Estimated by a model fitted to DFT

[ML-r²SCAN+rVV10] tetragonal ZrH2 (112) deposited on SiO2 (001) (I-42d) (remark: this method failed a lab check: work of separation): work of interfacial separation = 2.26 J/m2
[ML-r²SCAN+rVV10] hexagonal TiB2 (0001) deposited on orthorhombic ScAlN2 (010) [wurtzite (10-10)] (remark: this method failed a lab check: work of separation): work of interfacial separation = 2.71 J/m2
[ML-r²SCAN+rVV10] orthorhombic V3B4 (001) deposited on hexagonal Dy (0001): work of interfacial separation = 3.58 J/m2
[ML-r²SCAN+rVV10] hexagonal ZrNi3 (0001) deposited on trigonal ZrTe2 (0001): work of interfacial separation = 1.49 J/m2
[ML-r²SCAN+rVV10] K (110)/rock salt-structured ZrN (001) interface (remark: this method has passed no lab check, and failed one on pairs that react): work of separation (WoS) = 0.54 J/m2
[ML-r²SCAN+rVV10] tetragonal HfH2 (101) deposited on cubic NdZn (110): work of interfacial separation = 1.92 J/m2
[ML-r²SCAN+rVV10] hexagonal NiAs (10-11) deposited on cubic ZrRu (100): work of interfacial separation = 3.84 J/m2
[ML-r²SCAN+rVV10] cubic Nb3Au (100) deposited on orthorhombic CaAg (001): work of interfacial separation = 2.28 J/m2
[ML-r²SCAN+rVV10] Pm-3m TiRu(100) on Fm-3m ScAs(100): work of interfacial separation = 2.83 J/m2
[ML-r²SCAN+rVV10] hexagonal Os (10-10) deposited on tetragonal MnPd (001): work of interfacial separation = 4.9 J/m2
[ML-r²SCAN+rVV10] monoclinic TaS3 (10-2) deposited on tetragonal NbP (001): work of interfacial separation = 2.68 J/m2
[ML-r²SCAN+rVV10] tetragonal Ba2OTe (001) deposited on cubic Bi12SiO20 (100): work of interfacial separation = 0.62 J/m2
[ML-r²SCAN+rVV10] rhombohedral Th3N4 (0001) deposited on rhombohedral ZrCl2 (0001): work of interfacial separation = 0.28 J/m2
[ML-r²SCAN+rVV10] Cmce Bi2TeO6(010) on F-43m AlP(100): work of interfacial separation = 2.9 J/m2
[ML-r²SCAN+rVV10] I4/mmm NbGa3(101) on Pm-3m ZrRh3(100): work of interfacial separation = 4.25 J/m2
[ML-r²SCAN+rVV10] cubic BaMoO3 (110) deposited on cubic K2PdCl6 (110) (remark: this method failed a lab check: work of separation): work of interfacial separation = 1.56 J/m2
[ML-r²SCAN+rVV10] orthorhombic ZrPtGe (100) deposited on cubic PdAs2 (110): work of interfacial separation = 3.09 J/m2
[ML-r²SCAN+rVV10] tetragonal Fe2B (101) deposited on cubic Au (100): work of interfacial separation = 2.9 J/m2
[ML-r²SCAN+rVV10] monoclinic MoO2 (100) deposited on hexagonal Be (10-10): work of interfacial separation = 2.23 J/m2
[ML-r²SCAN+rVV10] Pmc21 ScAlN2(110) [wurtzite (10-10)] on P4/nmm TmOI(001): work of interfacial separation = 0.39 J/m2
[ML-r²SCAN+rVV10] hexagonal Os (0001) deposited on monoclinic GdNbO4 (22-1) (remark: this method failed a lab check: work of separation): work of interfacial separation = 1.71 J/m2
[ML-r²SCAN+rVV10] trigonal Ta2N (10-10) deposited on rhombohedral Sr2NI (10-14) (remark: this method failed a lab check: work of separation): work of interfacial separation = 1.52 J/m2
[ML-r²SCAN+rVV10] orthorhombic HfGe2 (001) deposited on cubic Sc3InN (110): work of interfacial separation = 2.09 J/m2
[ML-r²SCAN+rVV10] Fd-3m HfMo2(110) on Pnma Ca2Si(011) (remark: this method failed a lab check: work of separation): work of interfacial separation = 2.42 J/m2
[ML-r²SCAN+rVV10] tetragonal Nb5Si3 (110) deposited on trigonal AgScSe2 (10-12) (remark: this method failed a lab check: work of separation): work of interfacial separation = 2.34 J/m2
[ML-r²SCAN+rVV10] Ru (0001)/molybdenum disilicide-structured WSi2 (001) interface (remark: this method has passed no lab check, and failed one on pairs that react): work of separation (WoS) = 4.63 J/m2
[ML-r²SCAN+rVV10] tetragonal TiAl3 (101) deposited on cubic AlSb (110) (remark: this method failed a lab check: work of separation): work of interfacial separation = 1.89 J/m2
[ML-r²SCAN+rVV10] cubic SrHg (110) deposited on hexagonal Re (0001): work of interfacial separation = 2.37 J/m2
[ML-r²SCAN+rVV10] cubic HfW2 (100) deposited on orthorhombic ScGe (111): work of interfacial separation = 3.85 J/m2
[ML-r²SCAN+rVV10] orthorhombic Ir2Si (010) deposited on cubic GaSb (110) (remark: this method failed a lab check: work of separation): work of interfacial separation = 2.26 J/m2
[ML-r²SCAN+rVV10] Cmcm Nb2B3(111) on Pm-3m TiRu(111): work of interfacial separation = 4.07 J/m2
[ML-r²SCAN+rVV10] cubic NdTe (100) deposited on tetragonal NdSF (001) (remark: this method failed a lab check: work of separation): work of interfacial separation = 0.84 J/m2